Machine-learning estimates, not calculations

Crystal; Functional; Remark; Result
I4/mmm In(001) on I41/amd WB(001); ML-r2SCAN+rVV10; -; work per unit area to separate the interface into two free surfaces 1.9 J/m^2
rhombohedral Ni3Se2(10-11)/cubic Ta(100) stack; ML-r2SCAN+rVV10; -; work per unit area to separate the interface into two free surfaces 3.4 J/m^2
cubic VN(100)/cubic FeRh(100) stack; ML-r2SCAN+rVV10; -; work per unit area to separate the interface into two free surfaces 4.9 J/m^2
hexagonal NiSb(10-11)/tetragonal Ba2Nb5O9(001) stack; ML-r2SCAN+rVV10; -; work per unit area to separate the interface into two free surfaces 1.5 J/m^2
cubic HoS(100)/cubic RbBr(100) stack; ML-r2SCAN+rVV10; this method failed a lab check: work of separation; work per unit area to separate the interface into two free surfaces 0.4 J/m^2
cubic Cu(110)/rhombohedral PtCoO2(0001) stack; ML-r2SCAN+rVV10; -; work per unit area to separate the interface into two free surfaces 4.9 J/m^2
orthorhombic Ni2Si(100)/rhombohedral Mo3Te4(10-11) stack; ML-r2SCAN+rVV10; -; work per unit area to separate the interface into two free surfaces 1.9 J/m^2
orthorhombic Ti6Ge5(010)/cubic ScAl3(100) stack; ML-r2SCAN+rVV10; -; work per unit area to separate the interface into two free surfaces 2.5 J/m^2
monoclinic As2Te3(001)/orthorhombic MoO3(100) stack; ML-r2SCAN+rVV10; -; work per unit area to separate the interface into two free surfaces 0.3 J/m^2
Pt3Sn(111) coating on CaO(001); ML-r2SCAN+rVV10; this method failed a lab check: a work of adhesion's change between two substrates; reversible work per unit area to separate the interface into two free surfaces 1 J/m^2
cubic NbRh3(110)/cubic CsBr(110) stack; ML-r2SCAN+rVV10; this method failed a lab check: work of separation; work per unit area to separate the interface into two free surfaces 0.7 J/m^2
tetragonal NbPd3(101)/hexagonal MoP(0001) stack; ML-r2SCAN+rVV10; -; work per unit area to separate the interface into two free surfaces 4.9 J/m^2
monoclinic ZrTe3(001)/orthorhombic TiGe2(111) stack; ML-r2SCAN+rVV10; -; work per unit area to separate the interface into two free surfaces 0.6 J/m^2
Pm-3m HoHg(111) on Fd-3m YPt2(111); ML-r2SCAN+rVV10; -; work per unit area to separate the interface into two free surfaces 3.8 J/m^2
Cu(111) coating on W5Si3(101); ML-r2SCAN+rVV10; this method has passed no lab check, and failed one on pairs that react; reversible work per unit area to separate the interface into two free surfaces 3.6 J/m^2
cubic Cr3Si(110)/tetragonal Nb3B2(100) stack; ML-r2SCAN+rVV10; -; work per unit area to separate the interface into two free surfaces 5.7 J/m^2
P6/mmm ThNi2(0001) on P-3m1 CaI2(0001); ML-r2SCAN+rVV10; this method failed a lab check: work of separation; work per unit area to separate the interface into two free surfaces 0.4 J/m^2
rhombohedral Pt3Te4(0001)/hexagonal CaAgP(0001) stack; ML-r2SCAN+rVV10; this method failed a lab check: work of separation; work per unit area to separate the interface into two free surfaces 0.8 J/m^2
orthorhombic Ni2Si(100)/monoclinic La2SiO5(100) stack; ML-r2SCAN+rVV10; this method failed a lab check: work of separation; work per unit area to separate the interface into two free surfaces 1.6 J/m^2
cubic FeSi(100)/cubic ZnTe(100) stack; ML-r2SCAN+rVV10; -; work per unit area to separate the interface into two free surfaces 1.7 J/m^2
cubic TmAu(100)/cubic K3AuO(110) stack; ML-r2SCAN+rVV10; this method failed a lab check: work of separation; work per unit area to separate the interface into two free surfaces 1.1 J/m^2
cubic HoTl(100)/tetragonal CuAu(101) stack; ML-r2SCAN+rVV10; -; work per unit area to separate the interface into two free surfaces 3 J/m^2
Pm-3m LuPd(100) on Pm-3m ThRh3(100); ML-r2SCAN+rVV10; -; work per unit area to separate the interface into two free surfaces 4.9 J/m^2
hexagonal CrSb(10-10)/orthorhombic SrGa2Te4(110) stack; ML-r2SCAN+rVV10; this method failed a lab check: work of separation; work per unit area to separate the interface into two free surfaces 0.7 J/m^2